Neural-network predictions for known or invented materials:

At the ML-r2SCAN level, cubic PtRuO₃ (space group Im3̄, cubic) shows a cohesive energy of 4.79 eV/atom.
According to ML-r2SCAN, ScRu4C4 (space group I4/m) has a cohesive energy of 6.61 eV/atom.
According to ML-r2SCAN, Ta2NbCo3Si3 (space group Amm2) has a cohesive energy of 6.29 eV/atom.
At the ML-r2SCAN level, tetragonal HfIn₃C (space group P4/nmm, tetragonal) shows a cohesive energy of 4.45 eV/atom.
According to ML-r2SCAN, rhombohedral Ta₄Mo₂N₁₁O₄ (space group R3m, rhombohedral) has a cohesive energy of 6.31 eV/atom.
According to ML-r2SCAN, monoclinic LaFeSiO₅ (space group C2/c, monoclinic) has a cohesive energy of 6.31 eV/atom.
According to ML-r²SCAN+rVV10, monoclinic NiSn₃S₄ (space group P2₁, monoclinic) has a cohesive energy of 3.91 eV/atom.
According to ML-r²SCAN+rVV10, cubic Ra₃ZnSe₄ (space group P4̄3m, cubic) has a cohesive energy of 3.95 eV/atom.
At the ML-r2SCAN level, Lu2Nb5Se3 (space group I4/mmm) shows a cohesive energy of 5.66 eV/atom.
At the ML-r2SCAN level, triclinic C₁₁H₁₁CuNO₇ (space group P1̄, triclinic) shows a cohesive energy of 4.92 eV/atom.
At the ML-r2SCAN level, rhombohedral Sc₄Ru₂CuAl (space group R3̄m, rhombohedral) shows a cohesive energy of 5.03 eV/atom.
At the ML-r²SCAN+rVV10 level, rhombohedral RhGeGa₃ (space group R3̄, rhombohedral) shows a cohesive energy of 4.02 eV/atom.
According to ML-r2SCAN, monoclinic Li₃ScNp₂S₆ (space group C2/m, monoclinic) has a cohesive energy of 4.86 eV/atom.
According to ML-r²SCAN+rVV10, GdCu4SiO5 (space group P-3m1) has a cohesive energy of 5.44 eV/atom.
At the ML-r2SCAN level, rhombohedral Ni₄In₇S₂ (space group R3̄m, rhombohedral) shows a cohesive energy of 3.49 eV/atom.
According to ML-r²SCAN+rVV10, monoclinic Cs₂Tl₂PH₄I₅ (space group Cc, monoclinic) has a cohesive energy of 2.58 eV/atom.